At the ML-DFT-r2SCAN level, the (0001) surface of Pd11Au6Si (P-3) shows an adsorption energy of O by r2SCAN of 1.80 eV.
According to ML-RPBE, CaPr₂Cu(0001) surface (P3m1, No. 156) has an adsorption energy of CO by RPBE of -1.57 eV.
At the ML-DFT-r2SCAN level, Zr₆Nb₄Ru₉Au₃(100) surface (P2, No. 3) shows an adsorption energy of OH by r2SCAN of -1.56 eV.
At the ML model of the study of adsorption in HSE06+D4 (starting from r2SCAN's structures) level, the (10-2) surface of SrMg11Pt (C2/m) shows an adsorption energy of H2O by HSE06+D4 of -0.84 eV.
According to ML-RPBE, NbAl₂(021) surface (Cmcm, No. 63) has an adsorption energy of N by RPBE of -1.23 eV.
At the ML-RPBE level, TiTaNi₃(100) surface (C2/m, No. 12) shows an adsorption energy of N by RPBE of -1.53 eV.
According to ML-RPBE, PuGe₂(001) surface (C2/c, No. 15) has an adsorption energy of O by RPBE of -0.79 eV.
According to an ML model of the study of adsorption in HSE06+D4 (starting from r2SCAN's structures), Pd₇Bi₂Te₂(001) surface (C2/m, No. 12) has an adsorption energy of CH3 by HSE06+D4 of 1.08 eV.
At the ML-RPBE level, the (100) surface of Cd2SSiN4 (I-4) shows an adsorption energy of H by RPBE of -0.80 eV.
According to ML-RPBE, PtSnSb(100) surface (P2₁3, No. 198) has an adsorption energy of COOH by RPBE of -0.12 eV.
At the ML model of the study of adsorption in HSE06+D4 (starting from r2SCAN's structures) level, MgNi₅P₂(001) surface (Immm, No. 71) shows an adsorption energy of N by HSE06+D4 of -0.22 eV.
According to an ML model of the study of adsorption in HSE06 (starting from r2SCAN's structures), Mg₂AlCuNi₂Pd₂(0001) surface (P6₃/mmc, No. 194) has an adsorption energy of CH3 by HSE06 of 0.54 eV.
At the ML-RPBE level, the (110) surface of Ni11Hf5 (Pm-3m) shows an adsorption energy of H by RPBE of -0.74 eV.
According to an ML model of the study of adsorption in HSE06+D4 (starting from r2SCAN+rVV10's structures), Bi₇WAs₈S₂₄(110) surface (P1, No. 1) has an adsorption energy of CO by HSE06+D4 of -0.57 eV.
According to ML-DFT-r2SCAN, PdIn(224̄1) surface (P6/mmm, No. 191) has an adsorption energy of CH3 by r2SCAN of 0.75 eV.
According to an ML model of the study of adsorption in HSE06+D4 (starting from r2SCAN's structures), HfZr₇Sc₂N₈O(100) surface (Cmmm, No. 65) has an adsorption energy of N by HSE06+D4 of -0.39 eV.
At the ML-RPBE level, Si₂WNi₂₀B₆(100) surface (Fm3̄m, No. 225) shows an adsorption energy of CO by RPBE of -1.57 eV.
According to ML-BEEF-vdW, on RPBE's structures, the (1-11) surface of Sr6Ca6Mg2Zn (P-1) has an adsorption energy of CH3 by BEEF-vdW of 0.16 eV.
At the ML model of the study of adsorption in HSE06+D4 (starting from r2SCAN's structures) level, Ti₈MnSn₂(011) surface (Immm, No. 71) shows an adsorption energy of H by HSE06+D4 of -1.36 eV.
At the ML-DFT-r2SCAN level, Zr₅ScMo₃C₇(0001) surface (P6₃/mmc, No. 194) shows an adsorption energy of CO by r2SCAN of -2.65 eV.
According to ML-RPBE, the (110) surface of Hf2Si2O7 (C2/m) has an adsorption energy of H by RPBE of 0.33 eV.
At the ML-RPBE level, the (110) surface of HgGa2SnAs4 (Pmn21) shows an adsorption energy of Cl by RPBE of -0.21 eV.
According to ML-RPBE, the (112) surface of ScNi9Ge2 (P4/mmm) has an adsorption energy of Cl by RPBE of -1.62 eV.
According to ML-RPBE, the (011) surface of ScHf6TaGe16 (Cmm2) has an adsorption energy of S by RPBE of -1.46 eV.